Surrogate-model predictions

compound; symmetry; case; method; remark; location of ε(+3/+2) above the valence band edge [eV]
monoclinic HfO2; P21/c; first-neighbour pair formed by one N atom in place of a host O atom and N substituting for O; surrogate HSE06; shallow levels aren't counted; 2.03